Estimates, from a fitted model

For each compound: ML-estimated characteristic Debye temperature [kelvins]; ML-estimated formation energy [eV/atom]
europium rhenium oxide Eu6ReO12: 370, -3.16
NCl5 (nitrogen pentachloride): 162, 0.12
ytterbium lead germanide YbPb2Ge: 145, -0.43
sodium ruthenium oxide NaRu2O6: 380, -1.14
V-Pt-Ta compound VPtTa: 315, -0.42
cobalt germanide Co3Ge5: 389, -0.16
MnGe2Se4: 195, -0.48
barium indium arsenide Ba3In3As5: 211, -0.85
Al-Ir compound Al3Ir: 389, -0.70
NaZnF1.2Cl1.8: 283, -2.13
Ag2W2Se5: 169, -0.36
strontium manganese silicide SrMnSi: 308, -0.40
Ca-Sn compound CaSn4: 194, -0.38
Rb7VAs4 (Pmn21): 139, -0.56
YIn2Ru3: 280, -0.23
La0.1AgTe7.9Mo6: 170, -0.27
PrAs2Ru2: 294, -0.81
Sn-Eu compound Sn13Eu: 175, -0.19
Nb0.72Ru0.28: 395, -0.23
NbHNi2: 369, -0.24
Mg6ZnTe15: 222, -0.63
Ba3Ga2As6H6O18: 296, -1.78
hafnium nickel germanide Hf3Ni2Ge4: 356, -0.73
sodium lanthanum ruthenium sulfide Na3La14Ru6S36: 273, -1.77
CoGdSeO: 241, -2.02
manganese rhenium germanide Mn2ReGe: 355, -0.11
Ba0.47Sr0.53TiO3: 468, -3.45
thulium scandium sulfide TmScS3: 313, -2.25
silver telluride AgTe2: 167, -0.05
strontium yttrium dysprosium oxide Sr3YDy3O9: 401, -3.61
Ce(SRu)2: 319, -1.12
Ba2MgCu2Se2S2: 262, -1.48